Properties predicted by machine learning for possibly hypothetical materials

Task: estimate the ML-r2SCAN result for SiCu₂F₈ (space group P2₁/c, #14).
Answer: m_h* 20.3 m₀

Task: estimate the ML-r2SCAN result for GaIn₆Mg₂La₆ (space group C2/m, #12).
Answer: plasma energy 1.87 eV